Throughout this document, values are a machine-learned model's estimates of what the named functional would produce, not calculations or measurements. Some random noise has been added.

For the neutral complex binding energy of the Te_O substitutional defect and the P-on-O substitution in adjacent positions in the anatase TiO2 lattice, surrogate HSE06 yields 1.7 eV.
When GaN with Si at a site normally held by N sitting right next to an interstitial Cl atom is treated with surrogate HSE06, the pair binding strength (energy by which the neutral pair lies below its separate neutral constituents) is 2.7 eV.
The table lists the surrogate HSE06 neutral-pair binding energy for a complex of the Mn-on-C substitution and a single Br atom replacing C at nearest-neighbour separation in diamond as about 5.4 eV.
Result for substitutional As on the S site next to an added Hf atom on top of the layer in monolayer MoS2, surrogate HSE06 level, neutral binding energy (referenced to the two isolated neutral defects, positive if pairing is favoured): 0.8 eV.
The short answer is that the surrogate HSE06 defect-defect binding energy for the first-neighbour pair formed by the Nb_Zn substitutional defect and a single vanadium atom replacing Zn in zinc-blende ZnS (remark: all defects neutral) is 2.2 eV.
System: an extra W atom between lattice sites in the first coordination shell of substitutional O on the F site in fluorite CaF2; functional: surrogate HSE06; binding energy (neutral pair relative to its separate neutral parts, positive if bound): 6.5 eV.
In surrogate HSE06, the pair binding energy associated with the Mn-on-Ge substitution immediately neighbouring one Y atom in place of a host Ge atom in GeO2 (P42/mnm) (remark: all defects neutral) is 1.27 eV.
The surrogate HSE06 binding energy for a single Sc interstitial paired with the Li_Zn substitutional defect at nearest-neighbour distance in zinc-blende ZnSe (remark: all defects neutral) is 3.2 eV.
We consider Ag at a site normally held by Ga adjacent to the Ga monovacancy in Ga2O3, for which the surrogate HSE06 pair stabilization energy (energy saved by combining two neutral defects into a neutral complex) is 1.49 eV.
Surrogate HSE06 | an interstitial Na atom directly beside the N interstitial in zinc-blende AlAs (remark: all defects neutral) | pairwise binding energy | 1.8 eV
For the product of a single O interstitial falling into a single Be vacancy in wurtzite BeO, we find the surrogate HSE06 neutral binding energy (referenced to the two isolated neutral defects, positive if pairing is favoured) to be 4.31 eV.
Note that the surrogate HSE06 pair binding strength (energy by which the neutral pair lies below its separate neutral constituents) for an extra Ru atom between lattice sites and Zr at a site normally held by Hf side by side in polar orthorhombic HfO2 is 0.70 eV.
For the Al interstitial and Mn at a site normally held by Ce on neighbouring sites in fluorite CeO2, surrogate HSE06 gives the neutral-pair binding energy as 3.93 eV.
At the surrogate HSE06 level, the neutral complex binding energy for a pair of adjacent defects in BAs comprising the F-on-As substitution and Si occupying one As site is 1.57 eV.
For the binding energy (neutral pair relative to its separate neutral parts, positive if bound) for Si at a site normally held by O directly beside the Sr_Sn substitutional defect in SnO2, the surrogate HSE06 value is about 3.3 eV.
For reference, the surrogate HSE06 binding energy (separated minus paired, all defects neutral) for the O_i defect as a nearest neighbour of one Sc atom in place of a host Ti atom in rutile TiO2 is 0.9 eV.
